Surrogate-model predictions (not first-principles results)

V<sub>2</sub>CrKO<sub>7</sub> (P2/c, monoclinic) by ML-r2SCAN+U and HSE06 => electronic permittivity 4.2
crystalline Hf<sub>3</sub>NbC<sub>4</sub>/amorphous Al<sub>2</sub>O<sub>3</sub> by ML-r2SCAN meta-GGA (remark: a learned potential made the glass; this method failed a lab check) => effective work function 4.1 eV
amorphous Al47Ge46La7 oxide by ML-r2SCAN+rVV10 (remark: a learned potential made the glass) => density 4.1 g/cm³
CdZnTe<sub>2</sub>(100) (P-4m2) [zincblende (110)]/CaH<sub>2</sub>(100) (Pnma) heterojunction by ML-r2SCAN+rVV10 with HSE06 band edges => valence offset (film less substrate) 1.4 eV
junction between GaAs<sub>0.625</sub>P<sub>0.375</sub> and Si<sub>0.03125</sub>Ge<sub>0.96875</sub> (substrate: Al<sub>0.6875</sub>Ga<sub>0.3125</sub>As(110)) by ML-HSE06 with spin–orbit coupling (remark: this method failed a lab check) => electron barrier from the first layer into the second -0.2 eV
Cs4CoCr3O8 (P2/m) by ML-r2SCAN+U => hole mass 11 m_e
Cs3GeSe3 (C2/m), (110) surface by ML-r2SCAN meta-GGA => ionization potential 3.3 eV
InAgP<sub>2</sub>Se<sub>6</sub> (P-31c, trigonal), substitutional O on the Se site (OSe), in the growth that favours it most by ML-r2SCAN+rVV10 with HSE06 band edges (remark: further charges may be stable) => formation energy with Fermi level in mid gap 0.7 eV
crystalline WZr on amorphous SiO2 by ML-r2SCAN meta-GGA (remark: a learned potential made the glass) => unrelaxed work of separation 3.1 J/m²
GaIn<sub>2</sub>Rb<sub>2</sub>SiSb<sub>5</sub> (P-1, triclinic), interstitial Sb diffusion, path: the easiest by ML-r2SCAN+rVV10 on a learned potential's paths => migration barrier 0.4 eV
BiCoCs<sub>6</sub>O<sub>8</sub> (P2<sub>1</sub>3, cubic) by ML-r2SCAN+U => energy of formation -1.3 eV per atom
Zn2Cd3In10Ge5As20 (P3m1) by ML-r2SCAN+rVV10 => mean linear thermal expansion at 300 K 6 ppm/K
Al2SbP (I-42d), (110) surface, from the bulk band edges by ML-r2SCAN+rVV10 => ionization potential 5.4 eV
AuIr on amorphous ZrO2 by ML-r2SCAN meta-GGA (remark: a learned potential made the glass) => unrelaxed work of separation 0.8 J/m²
C2/m Sc2Si2O7(110) on I-42d SiO2(110) by ML-r2SCAN+rVV10 (remark: this method failed a lab check) => work of separation 2.2 J/m²
Rb<sub>2</sub>CsPSe<sub>4</sub> (102) (I-42m, tetragonal) by ML-r2SCAN meta-GGA => ionization potential 4.0 eV
single-layer WSi<sub>2</sub>N<sub>4</sub>/Ni(111) by ML-r2SCAN+rVV10 with HSE06 band edges (remark: this method failed a lab check) => electron barrier 0.8 eV
Te<sub>67</sub>Sb<sub>23</sub>Ga<sub>10</sub> glass by ML-r2SCAN+D3 (remark: a learned potential made the glass) => formation energy -0.1 eV/atom
ScSrGeF (P4/nmm, tetragonal) by ML-HSE06 hybrid DFT => predicted band gap 0.1 eV
TiAsSe (Immm, orthorhombic) by ML-revTPSS => energy of formation -1.0 eV per atom
Li2NiAs3 (P-421m) by ML-r2SCAN meta-GGA => predicted band gap 0.0 eV
GaRu<sub>2</sub>La<sub>2</sub> (C2/c, monoclinic) by ML-r2SCAN meta-GGA => shear modulus 25 GPa
ZnCdSb<sub>2</sub> (10-2) (P2<sub>1</sub>/c, monoclinic) by an ML model of the study of adsorption in HSE06+D4 (starting from r2SCAN's structures) => adsorption energy of CO by HSE06+D4 -0.3 eV
SnCu<sub>2</sub>BaS<sub>4</sub> (01-12) (P3<sub>1</sub>21, trigonal) by ML-r2SCAN meta-GGA => ionization potential 4.7 eV